glassy Te-Se-Sb (41 at.% Se and 6 at.% Sb, balance Te)
functional: an ML model of a learned potential
ρ_mass: 5.3 g/cm³

In5Y11O24 (P1)
functional: ML-r²SCAN
total (electronic + ionic) dielectric constant: 13

PdBaAsO₆ (P312, #149)
functional: ML-r²SCAN
modulus of elasticity in shear: 40 GPa

interface between Ni₃Pt and amorphous ZrO₂, with 2 O/nm² at the interface
functional: ML-r²SCAN
remark: a learned potential made the glass
unrelaxed work of adhesion: 2.3 J m-2

Ni₅Al₄Bi₂ intermetallic (P3̄m1, #164)
functional: ML-r²SCAN
bulk resistivity at room temperature: 18 uOhm cm

YCu5 on Ge(001)
functional: ML-r²SCAN with HSE06 band edges
remark: this method failed a lab check
n-type Schottky barrier height: 0.3 eV

ZrMn₆Sn₆ intermetallic (P6/mmm, #191)
functional: ML-r²SCAN
remark: without LO-TO splitting
highest Γ-point phonon frequency: 262 cm^-1

In0.5Ga0.5As/AlAs on GaP(001)
functional: ML-HSE06+SOC
remark: this method failed a lab check
conduction band offset Ec(AlAs) − Ec(In₀.₅Ga₀.₅As): 0.1 eV

4H-SiC channel with an amorphous Sn₀.₉B₀.₁O₁.₉₅ dielectric
functional: ML-r²SCAN with hybrid band edges
remark: a learned potential made the glass; this method failed a lab check
conduction-edge offset (barrier for electrons): -1.8 eV

CsGe₂Br₅ (P1, #1)
functional: ML-r²SCAN+rVV10
effective mass of electrons: 0.5 m₀

MgS/GaP heterojunction, (001) orientation, at the in-plane lattice constant of GaP
functional: ML-HSE06+SOC
remark: this method failed a lab check
conduction band offset Ec(GaP) − Ec(MgS): -0.1 eV

C13Ga12Si16 (Pm-3m), neutral C vacancy, C-rich
functional: ML-r²SCAN
ΔEf: 0.4 eV

Pm-3m NiAl(110) on P-421m BaS3(100)
functional: ML-r²SCAN+rVV10
remark: this method failed a lab check
ideal work of separation (W_sep): 1.6 J m-2

LiMgSb (F-43m)
functional: ML-r²SCAN
total (electronic + ionic) dielectric constant: 12

In0.375Ga0.625As/Al0.75Ga0.25As0.3125Sb0.6875 on InAs0.5625P0.4375(001)
functional: ML-HSE06+SOC
remark: this method failed a lab check
conduction band offset Ec(Al₀.₇₅Ga₀.₂₅As₀.₃₁₂₅Sb₀.₆₈₇₅) − Ec(In₀.₃₇₅Ga₀.₆₂₅As): 1.1 eV

strontium tantalum nitride (Sr₂TaN₃) (Cmc2₁, #36), (110) surface, from the bulk band edges
functional: ML-HSE06
valence band maximum below the vacuum level: 3.2 eV

Rb4Ag2SbAs (Amm2)
functional: ML-r²SCAN+rVV10
effective mass of electrons: 0.4 m₀

P213 PtAl(110) on I4/mmm Ba2SnO4(001)
functional: ML-r²SCAN+rVV10 with HSE06 band edges
remark: this method failed a lab check
n-type Schottky barrier height: 0.7 eV

ZnTiO3 (R3c), Cu on Zn's site, in the growth that favours it most
functional: ML-r²SCAN with HSE06 band edges
remark: further charges may be stable
defect formation enthalpy with the Fermi energy at midgap: 0.3 eV

InN/Mg₀.₁₂₅Cd₀.₂₅Zn₀.₆₂₅O heterojunction, (0001) orientation, at the in-plane lattice constant of In₀.₃₁₂₅Ga₀.₆₈₇₅N
functional: ML-HSE06+SOC
remark: this method failed a lab check
conduction band offset Ec(Mg₀.₁₂₅Cd₀.₂₅Zn₀.₆₂₅O) − Ec(InN): 0.6 eV

GaSiSb (I41md)
functional: ML-GW (G0W0@r²SCAN)
estimated bandgap: 0.8 eV

glassy Te-Ge-Sn (31 at.% Ge and 9 at.% Sn, balance Te)
functional: ML-r²SCAN+rVV10
remark: a learned potential made the glass
formation energy E_f: 0.0 eV atom⁻¹

PdGa2Se3Br (Cm)
functional: ML-r²SCAN+rVV10
effective mass of electrons: 1.1 m₀

rubidium potassium chloride (RbKCl₆) (P2/m, #10)
functional: ML-r²SCAN+rVV10
modulus of elasticity in shear: 6 GPa

MnZnF₄ (2L)
functional: ML-r²SCAN+rVV10
remark: this method failed a lab check
work of adhesion (Wad): 0.37 J m-2

Ba₃Pd₄Al₄ intermetallic (Fmm2, #42)
functional: ML-r²SCAN
heat of formation: -0.7 eV atom⁻¹

MgSc4FeGe4 (P4/nmm)
functional: ML-r²SCAN
estimated bandgap: 0.0 eV

SmGaSi3P6O9 (P21), (100) surface
functional: ML-r²SCAN
remark: 4f levels left out
valence band maximum below the vacuum level: 5.4 eV

Y₂PtAu intermetallic (Amm2, #38), (015) surface
functional: ML-r²SCAN
work function φ: 3.4 eV

In0.3125Ga0.6875As0.75Sb0.25/In0.25Ga0.75As on GaAs(110)
functional: ML-HSE06+SOC
remark: this method failed a lab check
valence band offset Ev(In₀.₃₁₂₅Ga₀.₆₈₇₅As₀.₇₅Sb₀.₂₅) − Ev(In₀.₂₅Ga₀.₇₅As): 0.4 eV

Ba2MgGa2P4 (C2/m), Al on Mg's site, in the growth that favours it most
functional: ML-r²SCAN with HSE06 band edges
remark: further charges may be stable
defect formation enthalpy with the Fermi energy at midgap: 0.5 eV

Cu2CTe3 (P21/m)
functional: ML-PBEsol+SOC
bulk resistivity at room temperature: 64 uOhm cm